Estimated by a model fitted to DFT

We ran surrogate hybrid DFT (HSE06) on a F–H defect pair (F_P–H_i) in InP and found that its pair binding energy (neutral defects, energy released on pairing) is 1.59 eV.